| Formula | Symmetry | Theory | Result |
|---|---|---|---|
| Sn6P2TeSr3 | C2/m | ML-r2SCAN+rVV10 | permittivity at 633 nm (ε2) 17 |
| Ca11Al2In2Sn6 | R3 | ML-DFT (r2SCAN) | states at Fermi level 0.29 per eV per atom |
| La4MgAl | F-43m | ML-DFT (r2SCAN) | longitudinal sound speed 3.4 km/s |
| Nd4MnOTe6 | P-31m | ML-DFT (r2SCAN) | distance to the next conduction band of its spin 0.0 eV |